Estimated by a model fitted to DFT

{"formula": "Ca (111) on top of rock salt-type ZrC (001)", "xc": "ML-estimated r²SCAN+rVV10", "remark": "this method has passed no lab check, and failed one on pairs that react", "interfacial cleavage energy [J/m2]": 1.7}
{"formula": "cubic LaMg (110) on top of cubic CdS (110)", "xc": "ML-estimated r²SCAN+rVV10", "remark": "this method failed a lab check: work of separation", "work of separation (WoS) [J/m2]": 2}
{"formula": "tetragonal FeNi (001) on top of cubic Cu3Au (111)", "xc": "ML-estimated r²SCAN+rVV10", "work of separation (WoS) [J/m2]": 3.1}
{"formula": "cubic GeTe (110) on top of cubic BaF2 (110)", "xc": "ML-estimated r²SCAN+rVV10", "work of separation (WoS) [J/m2]": 0.3}
{"formula": "orthorhombic Y4C5 (010) on top of tetragonal NbIr (101)", "xc": "ML-estimated r²SCAN+rVV10", "work of separation (WoS) [J/m2]": 3.5}
{"formula": "Fd-3m Si(110) on I4/mmm Ba4Sb2O(101)", "xc": "ML-estimated r²SCAN+rVV10", "work of separation (WoS) [J/m2]": 1.4}
{"formula": "rhombohedral MoB2 (10-11) on top of tetragonal BAsO4 (100)", "xc": "ML-estimated r²SCAN+rVV10", "remark": "this method failed a lab check: work of separation", "work of separation (WoS) [J/m2]": 2.6}
{"formula": "trigonal Ag2F (10-10) on top of orthorhombic Rb2P3 (001)", "xc": "ML-estimated r²SCAN+rVV10", "remark": "this method failed a lab check: work of separation", "work of separation (WoS) [J/m2]": 0.6}
{"formula": "hexagonal LiO (0001) on top of orthorhombic Zn2SnO4 (101) [spinel (111)]", "xc": "ML-estimated r²SCAN+rVV10", "work of separation (WoS) [J/m2]": 1.9}
{"formula": "I4/mcm W5Si3(101) on R3m MoS2(0001)", "xc": "ML-estimated r²SCAN+rVV10", "remark": "this method failed a lab check: work of separation", "work of separation (WoS) [J/m2]": 1.1}
{"formula": "tetragonal AgInSe2 (101) on top of cubic Ar (111)", "xc": "ML-estimated r²SCAN+rVV10", "work of separation (WoS) [J/m2]": 0.1}
{"formula": "rhombohedral Ba2NF (10-14) on top of hexagonal MoSe2 (0001)", "xc": "ML-estimated r²SCAN+rVV10", "work of separation (WoS) [J/m2]": 0.5}
{"formula": "Pm-3m BaMoO3(110) on Fm-3m TbAs(100)", "xc": "ML-estimated r²SCAN+rVV10", "work of separation (WoS) [J/m2]": 1.2}
{"formula": "Pt (111) on top of B-terminated aluminium diboride-type TaB2 (0001)", "xc": "ML-estimated r²SCAN+rVV10", "remark": "this method has passed no lab check, and failed one on pairs that react", "interfacial cleavage energy [J/m2]": 3.7}
{"formula": "tetragonal TbVO4 (100) on top of cubic AgI (110)", "xc": "ML-estimated r²SCAN+rVV10", "work of separation (WoS) [J/m2]": 0.5}
{"formula": "Pt(001) on ZrSiO4(101) (zircon structure)", "xc": "ML-estimated r²SCAN+rVV10", "remark": "this method failed a lab check: a work of adhesion's change between two substrates", "interfacial cleavage energy [J/m2]": 1.5}
{"formula": "cubic Cu3Au (110) on top of rhombohedral NaInS2 (10-14)", "xc": "ML-estimated r²SCAN+rVV10", "remark": "this method failed a lab check: work of separation", "work of separation (WoS) [J/m2]": 1.3}
{"formula": "cubic Mo3Ge (110) on top of tetragonal BaTe2 (112)", "xc": "ML-estimated r²SCAN+rVV10", "remark": "this method failed a lab check: work of separation", "work of separation (WoS) [J/m2]": 2.5}
{"formula": "tetragonal Nb4O5 (201) on top of cubic Na2O (111)", "xc": "ML-estimated r²SCAN+rVV10", "remark": "this method failed a lab check: work of separation", "work of separation (WoS) [J/m2]": 0.9}
{"formula": "Pm-3m NdZn(110) on I4/mmm TiGa3(112)", "xc": "ML-estimated r²SCAN+rVV10", "work of separation (WoS) [J/m2]": 2.4}
{"formula": "rhombohedral Al4C3 (0001) on top of tetragonal YPO4 (110)", "xc": "ML-estimated r²SCAN+rVV10", "work of separation (WoS) [J/m2]": 1}
{"formula": "cubic YbPd (110) on top of orthorhombic TiGe2 (010)", "xc": "ML-estimated r²SCAN+rVV10", "work of separation (WoS) [J/m2]": 2.1}
{"formula": "rhombohedral Ga2O3 (01-12) on top of trigonal AlPO4 (10-10)", "xc": "ML-estimated r²SCAN+rVV10", "work of separation (WoS) [J/m2]": 1.3}
{"formula": "orthorhombic NaAlF4 (010) on top of monoclinic Mg3P2O8 (011)", "xc": "ML-estimated r²SCAN+rVV10", "work of separation (WoS) [J/m2]": 0.5}
{"formula": "cubic Ag (111) on top of orthorhombic IrGe (001)", "xc": "ML-estimated r²SCAN+rVV10", "work of separation (WoS) [J/m2]": 2.1}
{"formula": "cubic K (100) on top of cubic MgIn2S4 (100)", "xc": "ML-estimated r²SCAN+rVV10", "remark": "this method failed a lab check: work of separation", "work of separation (WoS) [J/m2]": 1.7}
{"formula": "orthorhombic ZrGeTe4 (010) on top of tetragonal BaSrTi2O6 (100) [perovskite (110)]", "xc": "ML-estimated r²SCAN+rVV10", "work of separation (WoS) [J/m2]": 0.3}
{"formula": "cubic Ti3InN (111) on top of cubic MgCu2 (111)", "xc": "ML-estimated r²SCAN+rVV10", "work of separation (WoS) [J/m2]": 3.6}
{"formula": "cubic Ir (100) on top of cubic CsPbBr3 (100)", "xc": "ML-estimated r²SCAN+rVV10", "remark": "this method failed a lab check: work of separation", "work of separation (WoS) [J/m2]": 1}
{"formula": "hexagonal Pd2Si (0001) on top of cubic YH2 (111)", "xc": "ML-estimated r²SCAN+rVV10", "work of separation (WoS) [J/m2]": 2.6}
{"formula": "rhombohedral CuGaO2 (01-12) on top of cubic ZnGa2O4 (100)", "xc": "ML-estimated r²SCAN+rVV10", "work of separation (WoS) [J/m2]": 1.7}
{"formula": "tetragonal Hf2Si (101) on top of cubic NaF (100)", "xc": "ML-estimated r²SCAN+rVV10", "remark": "this method failed a lab check: work of separation", "work of separation (WoS) [J/m2]": 0.9}